# Estimates from a network trained on simulations for real and hypothetical materials (not simulated directly)

We ran ML-r2SCAN with HSE06 band edges on a Zr_Cu center in Tb3CuSiSe7 (P63) (in the growth regime where the defect forms most readily) (remark: further charges may be stable) and found that its formation energy with Fermi level in mid gap is 1.99 eV.

When a Ni_Cu center in ordered CuIn0.5Al0.5Te2 (I-4) is calculated with an ML model of the study of a defect (r2SCAN+rVV10, against HSE06's band edges) (remark: further charges may be stable), the defect's formation energy in mid-gap, under the growth that favours it is 0.68 eV.

We ran ML-r2SCAN with HSE06 band edges on a Be_In center in ordered In0.25Al0.75As (P-43m) (in the growth regime where the defect forms most readily) (remark: further charges may be stable) and found that its formation energy with Fermi level in mid gap is 0.00 eV.

We ran ML-r2SCAN+rVV10 with HSE06 band edges on a Li_Cd center in ordered Zn0.5Hg0.25Cd0.25Se (I-42m) (in the growth regime where the defect forms most readily) (remark: further charges may be stable) and found that its formation energy with Fermi level in mid gap is 0.18 eV.

We ran ML-r2SCAN+rVV10 with HSE06 band edges on a N_Te center in AgMg2GaTe4 (I-42m) (in the growth regime where the defect forms most readily) (remark: further charges may be stable) and found that its formation energy with Fermi level in mid gap is 2.30 eV.

We ran an ML model of the study of a defect (r2SCAN+rVV10, against HSE06's band edges) on a H_i center in Re3Se4Cl (P-1) (remark: further charges may be stable) and found that its defect's formation energy in mid-gap, under the growth that favours it is 1.52 eV.

When a Mg_i center in CaTb2S4 (I-42d) is calculated with an ML model of the study of a defect (r2SCAN, against HSE06's band edges) (remark: further charges may be stable), the defect's formation energy in mid-gap, under the growth that favours it is 1.20 eV.

We ran ML-r2SCAN with HSE06 band edges on Sr on Si's site in Ca3SiO5 (P4/nmm) (in the growth that favours it most) (remark: further charges may be stable) and found that its formation energy with Fermi level in mid gap is 2.84 eV.

We ran ML-r2SCAN with HSE06 band edges on a La_Cu center in La3CuSiTe7 (P63) (in the growth regime where the defect forms most readily) (remark: further charges may be stable) and found that its formation energy with Fermi level in mid gap is 2.17 eV.

When an O_F center in CsBa7GeI2F17 (C2) (in the growth regime where the defect forms most readily) is calculated with ML-r2SCAN with HSE06 band edges (remark: further charges may be stable), the formation energy with Fermi level in mid gap is 0.43 eV.

We ran ML-r2SCAN with HSE06 band edges on a Br_O center in GeO2 (Pbcn) (in the growth regime where the defect forms most readily) (remark: further charges may be stable) and found that its formation energy with Fermi level in mid gap is 3.65 eV.

We ran ML-r2SCAN with HSE06 band edges on an I_O center in ordered Mg0.5Zn0.5O (P3m1) (in the growth regime where the defect forms most readily) (remark: further charges may be stable) and found that its formation energy with Fermi level in mid gap is 1.25 eV.